Estimated by a model fitted to DFT

According to estimated r2SCAN+rVV10, R-3c NdAlO3(10-11)/Pnma YAlO3(110) has an interfacial work of separation of 3.24 J/m2.
According to estimated r2SCAN+rVV10, P4/nmm HfSiS(001)/Pm-3m BaSnO3(110) (remark: this method failed a lab check: work of separation) has an interfacial work of separation of 1.06 J/m2.
According to estimated r2SCAN+rVV10, Immm V3B4(001)/R-3m B13C2(01-15) has an interfacial work of separation of 4.58 J/m2.
According to estimated r2SCAN+rVV10, Pm-3m Ca3SnO(110)/P3121 BeF2(10-11) has an interfacial work of separation of 1.24 J/m2.
According to estimated r2SCAN+rVV10, Fm-3m Rh(110) on Fm-3m RbF(100) (remark: this method failed a lab check: work of separation) has an interfacial work of separation of 0.78 J/m2.
At the estimated r2SCAN+rVV10 level, Pm-3m VIr3(100)/Cmc21 Bi2SiO5(100) (remark: this method failed a lab check: work of separation) shows an interfacial work of separation of 3.68 J/m2.
At the estimated r2SCAN+rVV10 level, P6/mmm ThIr5(10-10) on Cmcm FeAl6(111) shows an interfacial work of separation of 4.26 J/m2.
According to estimated r2SCAN+rVV10, Ca(111)/NaCl(001) (rock salt structure) (remark: this method failed a lab check: a work of adhesion's change between two substrates) has an interfacial work of separation of 0.23 J/m2.
According to estimated r2SCAN+rVV10, Pm-3m ScAl3(110) on P6/mmm TiB2(10-12) has an interfacial work of separation of 3.35 J/m2.
At the estimated r2SCAN+rVV10 level, Cmcm TaB(010)/P-62m SrAs(10-10) (remark: this method failed a lab check: work of separation) shows an interfacial work of separation of 2.32 J/m2.
At the estimated r2SCAN+rVV10 level, P42/mnm TaO2(100)/P2/c ScNbO4(010) (remark: this method failed a lab check: work of separation) shows an interfacial work of separation of 1.44 J/m2.
At the estimated r2SCAN+rVV10 level, Im-3m Fe(110)/Pm-3m LaSn3(100) shows an interfacial work of separation of 2.74 J/m2.
At the estimated r2SCAN+rVV10 level, P63/mmc MoS2(0001)/P42/mnm SnO2(110) shows an interfacial work of separation of 0.36 J/m2.
According to estimated r2SCAN+rVV10, R-3m NaYS2(10-14) on P-3m1 CaMg2Sb2(0001) has an interfacial work of separation of 0.81 J/m2.
At the estimated r2SCAN+rVV10 level, Ibam SiS2(010)/P21/c La2Si2O7(011) shows an interfacial work of separation of 0.29 J/m2.
According to estimated r2SCAN+rVV10, Pbcn W2C(101)/Pm-3m TiRu(100) has an interfacial work of separation of 5.69 J/m2.